{"compound": "AuPdY", "space_group": "Cmcm, orthorhombic", "system": "(001) surface plane", "method": "ML-r2SCAN", "surface energy σ [J m⁻²]": 1.18}
{"compound": "Tb3SbO7", "space_group": "Pc, monoclinic", "method": "ML-r2SCAN", "hole effective mass mh* [mₑ]": 3.8}
{"compound": "Ga2NiMgSc", "space_group": "P4/mmm, tetragonal", "method": "ML-r2SCAN", "modulus of rigidity (G) [GPa]": 55}
{"compound": "Cr(110)/MoSi2(001) (molybdenum disilicide type)", "method": "ML-r2SCAN+rVV10", "remark": "this method failed a lab check", "work of separation (WoS) [J m⁻²]": 4.22}